Estimates for ideal, clean interfaces

ML-r2SCAN+rVV10 gives Nb (100) (Im-3m) on top of ScVO4 (110) (I41/amd) (remark: this method failed a lab check: work of separation) an interfacial work of separation of 2.14 J/m^2.